Neural-network predictions for known or invented materials (not calculations).

ML-r²SCAN+rVV10 run on Ti(0001)/Mo-ended Mo2B(001) (CuAl2 type) interface (remark: this method failed a lab check) finished: work of separation = 5.18 J/m²
ML-HSE06+SOC run on interface of In0.8125Ga0.1875As0.6875P0.3125 with ZnSe, (110) orientation, at the in-plane lattice constant of GaAs (remark: this method failed a lab check) finished: electron barrier from the first layer into the second = 0.45 eV